Estimated by a model fitted to DFT

- 2H-MoS2 (space group P63/mmc), La atom occupying a Mo site paired with an extra, interstitial Ni atom: surrogate HSE06 binding energy associated with La_Mo(-1) + Ni_i(0) → La_Mo–Ni_i(-1) 0.23 eV
- AlN, S on the N site paired with a N vacancy in the 0 charge state, wurtzite: ML-estimated r2SCAN hopping barrier for long-range diffusion 5.16 eV